Surrogate-model predictions

Formula  Theory  Remark  Work of separation [J m⁻²]
tetragonal Cu₂HgGeS₄ (110) covered by trigonal magnesium iodide (011̄1)  ML-predicted r²SCAN+rVV10  -  0.3
cubic rubidium auride oxide (110) covered by cubic cobalt aluminide (110)  ML-predicted r²SCAN+rVV10  this method failed a lab check: work of separation  0.4
Cmcm FeAl6(001) on Pm-3m VTc(111)  ML-predicted r²SCAN+rVV10  -  4.7
orthorhombic bismuth metasilicate (100) covered by cubic zirconium nitride (100)  ML-predicted r²SCAN+rVV10  this method failed a lab check: work of separation  2.4
hexagonal PtSn (101̄1) covered by cubic iridium (100)  ML-predicted r²SCAN+rVV10  -  3.7
titanium dioxide (110) [P4₂/mnm] covered by fcc platinum (100)  ML-predicted r²SCAN+rVV10  this method failed a lab check: work of separation  1
hexagonal tungsten diselenide (0001) covered by hexagonal zirconium (101̄1)  ML-predicted r²SCAN+rVV10  this method failed a lab check: work of separation  1.8
cubic gallium phosphide (110) covered by cubic strontium manganite (110)  ML-predicted r²SCAN+rVV10  -  1.3
hexagonal carbon (0001) covered by tetragonal ditantalum silicide (112)  ML-predicted r²SCAN+rVV10  -  1.4
antiperovskite K₃OI (110) covered by half-Heusler LiAlGe (110)  ML-predicted r²SCAN+rVV10  -  0.5
α-Bi₂Ti₄O₁₁ (100) covered by ZrSi2-type hafnium digermanide (010)  ML-predicted r²SCAN+rVV10  this method failed a lab check: work of separation  0.9
orthorhombic tin sesquisulfide (001) covered by cubic MgPd (111)  ML-predicted r²SCAN+rVV10  this method failed a lab check: work of separation  1.5
cubic PdCu₃ (100) covered by NaCl-type holmium monosulfide (100)  ML-predicted r²SCAN+rVV10  -  2
cubic Laves phase ScNi₂ (111) covered by fcc gold (111)  ML-predicted r²SCAN+rVV10  -  3.3
Pnnm OsSb2(110) on P63mc PbI2(0001)  ML-predicted r²SCAN+rVV10  -  0.2
trigonal lanthanum oxyselenide (011̄1) covered by monoclinic gallium telluride (201̄)  ML-predicted r²SCAN+rVV10  -  0.3
silica (101) [P4₁2₁2] covered by hexagonal NdGa₂ (0001)  ML-predicted r²SCAN+rVV10  this method failed a lab check: work of separation  2.8
tetragonal Ir₃Si (001) covered by monoclinic niobium ditelluride (101̄)  ML-predicted r²SCAN+rVV10  -  2
I-42d CuInSe2(110) on F-43m SiGe(110)  ML-predicted r²SCAN+rVV10  -  1.8
tetragonal TaMoN (001) covered by cubic LaPd₃ (111)  ML-predicted r²SCAN+rVV10  -  1.9
anti-ThCr2Si2-type Gd₂BiO₂ (101) covered by rhombohedral HgIn (011̄2)  ML-predicted r²SCAN+rVV10  -  0.8
P6/mmm ZrB2(10-11) on P-3m1 MgO2H2(0001)  ML-predicted r²SCAN+rVV10  this method failed a lab check: work of separation  0.7
cubic sodium selenide (111) covered by orthorhombic scandium(III) sulfide (001)  ML-predicted r²SCAN+rVV10  -  0.5
fcc palladium (100) covered by cubic YPt₃ (110)  ML-predicted r²SCAN+rVV10  -  3.9